Approximate values: calculated results with some random noise added.

We report the approximate r2SCAN (VASP, unrelaxed, k points: 4) segregation energy relative to the bulk for substitutional B on Ge site 5 (5 Ti and 3 Ge neighbors) in the film of the amorphous Ti₀.₅₀Ge₀.₅₀/Ge contact (sample 3) as about -0.01 eV.
We report the approximate HSE06 + SOC segregation energy relative to the bulk for an amorphous Ti₀.₅₀Si₀.₅₀ contact on Si (sample 6) with As at void site 3 of the film, next to 2 Ti and 6 Si atoms as 0.25 eV.
In approximate HSE06 + SOC (Ansatz), the segregation energy relative to the bulk associated with an amorphous Ti₀.₃₃Si₀.₆₇ contact on Si (sample 3) with Sn at void site 2 of the film, next to 2 Ti and 6 Si atoms is 0.58 eV.
Here the segregation energy relative to the bulk for Al_Ge at the a-Ti₀.₆₂(Si,Ge)0.38/Si₀.₅Ge₀.₅ contact (plane 4, site 4, 2 Ge + 2 Si neighbours, sample 2) is given by approximate r2SCAN (Ansatz, on VASP's structure) as about -0.32 eV.
The table lists the approximate HSE06 + SOC segregation energy relative to the bulk for substitutional B on Ge site 5 (5 Ti and 3 Ge neighbors) in the film of the amorphous Ti₀.₅₀Ge₀.₅₀/Ge contact (sample 3) as 0.48 eV.
Question: For the Si/amorphous Ti₀.₆₂Si₀.₃₈ interface (sample 2) with As in place of Si at site 3 of layer 1 (neighboring atoms: 4 Ti and 3 Si), what is the segregation energy relative to the bulk in approximate HSE06 + SOC? Answer: -0.81 eV.
For a system consisting of a-Ti₀.₅₀(Si,Ge)0.50/Si₀.₅Ge₀.₅ contact sample #9 with Si-site Sn (plane 1, site #1, neighbors 1 × Ti, 2 × Ge, 2 × Si), the approximate r2SCAN (Ansatz, on VASP's structure, k points: 4, spin orbit: False) segregation energy relative to the bulk is 0.0 eV.
Within the approximate r2SCAN (VASP, relaxed) approximation, the segregation energy relative to the bulk for a substitutional arsenic dopant at the amorphous-Ti₀.₅₀Si₀.₅₀-on-Si contact (wide sample 1, atomic layer 1, Si site 4, neighbouring atoms: 3 Ti and 3 Si) takes the value -0.72 eV.
